Pd (Fm-3m), dilute Si solute by ML-DFT-r2SCAN → heat of solution from its element -1.83 eV
Ca2ThHf6O16 (R-3) by ML-DFT-r2SCAN → mean electron effective mass 3.6 electron masses
Pd (001)/Al2SiO5 (101) (andalusite structure) by ML-r2SCAN+rVV10 with HSE06 band edges → electron barrier 3.40 eV
IrGe/4H-SiC (000-1) metal-semiconductor junction by ML-DFT-r2SCAN → interface energy 1.24 J/m²
SrPtAs2O5 (P21/c), N on O's site by ML-DFT-HSE06 (remark: further charges may be stable) → transition level above valence band (+1/0) 0.34 eV
ordered NaCd0.75Hg0.25AsSO3 (I-4) by ML-r2SCAN+rVV10 → hole mass 7.3 m_e
Hf3C2(10-12) surface (P-3m1) by ML-DFT-r2SCAN → work function 3.53 eV
SiGe (6.25% Ge)/SiGe (3.125% Ge) interface, (001) orientation, at the in-plane lattice constant of Si by ML-HSE06 with spin–orbit coupling (remark: this method failed a lab check) → electron barrier from the first layer into the second -0.01 eV
InGaAs (93.75% In)/In0.25Al0.375Ga0.375As0.25Sb0.75 interface, (001) orientation, at the in-plane lattice constant of GaSb by ML-HSE06 with spin–orbit coupling (remark: this method failed a lab check) → hole barrier from the first layer into the second -0.32 eV
Ba3CaV2O13 (P-3m1) by ML-r2SCANh → static dielectric constant 12.6
Al2AgB2(01-15) surface (R-3m) by ML-DFT-r2SCAN → work function 4.36 eV
amorphous In52Sn39Ge9 oxide by ML-DFT-r2SCAN (remark: a learned potential made the glass) → static dielectric constant 15.1
SrYMg2 (P4/mmm) by ML-DFT-r2SCAN → plasma frequency 3.52 eV
Ba24Zr5WO36 (P-3) by ML-DFT-r2SCAN → mean lattice thermal conductivity with one isotope of each element at 300 K by the Boltzmann equation in r2SCAN 1.29 W/(m K)
CoNdO3 (R3c) by ML-evGW0 (remark: 4f levels left out) → estimated band gap 1.83 eV
Sr7Co4Cu3N7 (Amm2), N migration by the interstitial mechanism, path: the easiest by ML-r2SCAN on a learned potential's paths → migration barrier 1.27 eV
3C-Ag (111) on an orthorhombic AlGaN2 (110) [wurtzite (10-10)] substrate, lattice match 2 by ML-r2SCAN+rVV10 (remark: this method failed a lab check) → work of separation 1.34 J/m²
P63mc AlN(10-10) on Fd-3m MgIn2S4(100) by ML-r2SCAN+rVV10 with HSE06 band edges → valence offset (film less substrate) -0.35 eV
a-Si0.58Mg0.21Ti0.21O1.58N0.14 by ML-DFT-r2SCAN (remark: a learned potential made the glass) → estimated gap with tail states 2.62 eV
GaAsSb (43.75% Sb)/In0.125Ga0.875As0.5P0.5 interface, (001) orientation, at the in-plane lattice constant of AlP0.4375Sb0.5625 by ML-HSE06 with spin–orbit coupling (remark: this method failed a lab check) → hole barrier from the first layer into the second 0.34 eV
Mg4SiGeO8 (P21/c), at 300 K by ML-DFT-r2SCAN → isotopically pure lattice thermal conductivity 9.3 W/(m K)
Ca2Ir2Te (C2/c) by ML-DFT-r2SCAN → shear modulus 33.5 GPa
CuNd2O4 (C2/c), (11-3) surface, from the bulk band edges by ML-DFT-HSE06 (remark: 4f levels left out) → ionization potential 6.12 eV
P21/c HfO2(11-1) on R-3m RbLaO2(10-14) by ML-r2SCAN+rVV10 with HSE06 band edges → valence offset (film less substrate) -0.81 eV